Estimated by a model fitted to DFT

wurtzite GaN (P63mc), Mg on Ga's site next to Si on N's site by surrogate DFT-HSE06 (remark: shallow levels aren't counted) => trap level E<sub>t</sub> − E<sub>v</sub> (5+/4+) 0.4 eV
monoclinic HfO<sub>2</sub> (P2<sub>1</sub>/c, monoclinic), Co<sub>i</sub>-Ca<sub>Hf</sub> complex by estimated DFT-HSE06 (remark: shallow levels aren't counted) => trap depth E<sub>c</sub> − E<sub>t</sub> (0/-) 2.35 eV
θ-Al<sub>2</sub>O<sub>3</sub>, diffusion of interstitial tantalum, charge state +3 by ML-DFT-r2SCAN => migration barrier 1.75 eV
SiC (F-43m), vanadium migration by the interstitial mechanism, 3C, charge +1 by ML-predicted DFT-r2SCAN => migration barrier 2.79 eV
diamond-cubic Ge (Fd-3m, cubic), Na<sub>i</sub>-N<sub>Ge</sub> complex by estimated DFT-HSE06 => binding energy (> 0 is attractive) for p-type limit, E<sub>F</sub> = E<sub>v</sub> 0.23 eV
α-quartz SiO<sub>2</sub> (P3<sub>2</sub>21, trigonal), Fe<sub>i</sub>-Ca<sub>Si</sub> complex by ML-predicted DFT-HSE06 (remark: shallow levels aren't counted) => trap level E<sub>t</sub> − E<sub>v</sub> (2+/+) 0.63 eV
HfZrO<sub>4</sub> (Pc, monoclinic), K<sub>i</sub>-Al<sub>Zr</sub> complex, compositionally ordered alloy by ML-predicted DFT-HSE06 (remark: shallow levels aren't counted) => trap level E<sub>t</sub> − E<sub>v</sub> (0/2-) 5.57 eV